Estimates for ideal, clean interfaces

Compound	Theory	Remark	Work of separation [J/m²]
Au(110) [Fm-3m]/ScNbO4(110) [P2/c]	ML-predicted r2SCAN+rVV10	this method failed a lab check: work of separation	0.74
Pb(001) bonded to SnO(001)	ML-predicted r2SCAN+rVV10	this method failed a lab check: a work of adhesion's change between two substrates	0.32